{"formula": "Hg3Au6Se8S4", "sg": "I-43m", "case": "(411) surface", "xc": "ML-r2SCAN+rVV10", "specific surface energy [J m-2]": 0.5}